Throughout this document, values are a machine-learned model's estimates of what the named functional would produce, not calculations or measurements. Some random noise has been added.

At the surrogate HSE06 level, the vacancy-dopant cluster binding energy (amount by which the neutral cluster lies below all its isolated neutral parts) for the dopant-decorated vacancy InBe2V in germanium is 2.44 eV.
When a complex of a vacant O site and O at an interstitial site at nearest-neighbour separation in ZrO2 (P21/c) is treated with surrogate HSE06, the neutral complex binding energy is 7.2 eV.
At the surrogate HSE06 level, the defect-pair binding energy for the first-neighbour pair formed by interstitial Zr and the O monovacancy in tetragonal SrTiO3 (remark: all defects neutral) is 0.3 eV.
For the relaxed work of separation (impurity left on the energetically preferred surface) for the Pd(001)/rutile-type TiO2(110) boundary decorated with an amount of C equivalent to 0.27 ML (remark: this method failed a lab check: a work of adhesion's change between two substrates), the surrogate r2SCAN+rVV10 value is about 1.22 J/m².
Checked the surrogate r2SCAN segregation energy (minimum dopant energy over interface sites minus its energy within the semiconductor) for a single S interstitial at an interface site in the ZrGe/Ge(111) stack (remark: an idealized interface) and got -1.1 eV.
According to surrogate r2SCAN, the interfacial segregation energy for one Zn atom in an interstitial position at the junction of PtGe2 and Ge(001) (remark: an idealized interface) equals about -2.9 eV.
For the ScNi5/SiGe(110) heterointerface hosting substitutional Bi on the Si site (remark: an idealized interface), the surrogate r2SCAN bulk-to-interface transfer energy (dopant energy at the best interface site minus that in the semiconductor) is -1.3 eV.
For the neutral-state binding energy for substitutional La on the Zn site as a nearest neighbour of a single Sn atom replacing Zn in zinc-blende ZnS, the surrogate HSE06 value is 0.98 eV.
Q: What is the surrogate HSE06 defect-pair binding energy for a vacancy on the Ge sublattice and Al substituting for Ge on neighbouring sites in SiGe (F-43m) (remark: all defects neutral)? A: 1.38 eV.
Property: neutral-pair binding energy (positive when the pair is more stable than its separate neutral parts); system: one N atom in place of a host Se atom directly beside the Al adatom in monolayer MoSe2; surrogate HSE06 value: about 2.8 eV.
System: an extra Cu atom between lattice sites attached to the S3V complex in silicon (remark: all defects neutral); functional: surrogate HSE06; interstitial trapping energy: 2.0 eV.
The surrogate r2SCAN prediction for the segregation energy (energy change on moving the dopant from inside the semiconductor to its most stable interface site) of the As_Si substitutional defect at the interface of Si(110) with an overlayer of CoSi (remark: an idealized interface) is -0.9 eV.
For reference, the surrogate r2SCAN minimum segregation energy (interface minus semiconductor interior, at the most favourable site) for the VCoSi (relaxed from COD 8102916)/Si(111) heterointerface hosting an interstitial Zr atom (remark: an idealized interface) is -2.5 eV.
The surrogate HSE06 number for the binding energy (energy released when two neutral defects form a neutral pair) of a single H atom replacing Si paired with Nb at a site normally held by Ge at nearest-neighbour distance in SiGe is 2.8 eV.
The surrogate r2SCAN data give the segregation energy (energy change on moving the dopant from inside the semiconductor to its most stable interface site) for an interface between LaOs2 (relaxed from COD 1537874) and Si(111) containing interstitial Cu (remark: an idealized interface) as -1.7 eV.
